ML estimates for possibly hypothetical materials (not simulated directly).

compound; space group; method; single-crystal elastic constant C44 [GPa]
orthorhombic SrZrZn2; Imm2; ML-r2SCAN; 31.2
tetragonal MnSiSb; P4/nmm; ML-r2SCAN; 57.3
trigonal Nb4V4CoCuOsRh; P3m1; ML-r2SCAN; 73.4
orthorhombic NbPd2Pt; Cmcm; ML-r2SCAN; 81.7
orthorhombic YCoAu; Pnma; ML-r2SCAN; 46.6
MoB; Cmcm; ML-r2SCAN; 223.7
trigonal Mg2Ga6Si; P-3m1; ML-r2SCAN; 14.3
tetragonal RbAg2NbS4; P4/mbm; ML-r2SCAN; 6.3
CaSrF4; P4/mmm; ML-r2SCAN; 34.5
orthorhombic Sr2BiNi; Cmcm; ML-r2SCAN; 19.7
tetragonal Ti3Ru4Zn; P4/mmm; ML-r2SCAN; 91.0
rhombohedral CaLaZr4Ni2Ge5; R3m; ML-r2SCAN; 52.2